Properties predicted by machine learning for real and hypothetical materials (not calculations):

bromine in silver at 700 K / ML-DFT-r2SCAN / grain-boundary segregation free energy ΔG_seg -0.51 eV
antimony in iridium at 700 K / ML-DFT-r2SCAN / grain-boundary segregation free energy ΔG_seg -1.03 eV
Mn in Mo at 500 K / ML-DFT-r2SCAN / grain-boundary segregation free energy ΔG_seg -0.41 eV
oxygen in aluminum at 900 K / ML-DFT-r2SCAN / grain-boundary segregation free energy ΔG_seg -0.29 eV
titanium in cobalt at 450 K / ML-DFT-r2SCAN / grain-boundary segregation free energy ΔG_seg -0.38 eV
beryllium in aluminum at 650 K / ML-DFT-r2SCAN / grain-boundary segregation free energy ΔG_seg -0.37 eV
I in Ni at 600 K / ML-DFT-r2SCAN / grain-boundary segregation free energy ΔG_seg -1.33 eV
oxygen in platinum at 400 K / ML-DFT-r2SCAN / grain-boundary segregation free energy ΔG_seg -0.59 eV
Tc in Ti at 800 K / ML-DFT-r2SCAN / grain-boundary segregation free energy ΔG_seg -0.44 eV
Pd in Ir at 850 K / ML-DFT-r2SCAN / grain-boundary segregation free energy ΔG_seg -0.33 eV
vanadium in palladium at 750 K / ML-DFT-r2SCAN / grain-boundary segregation free energy ΔG_seg -0.08 eV
bromine in copper at 650 K / ML-DFT-r2SCAN / grain-boundary segregation free energy ΔG_seg -1.13 eV